Task: estimate the ML-DFT (r2SCAN) result for Mn2FePb3 in Cmmm.
Answer: interband ε2 (5 eV) 7.8

Task: estimate the ML-DFT (r2SCAN) result for NaBi3S4 in Pm-3m.
Answer: bulk over shear modulus 3.1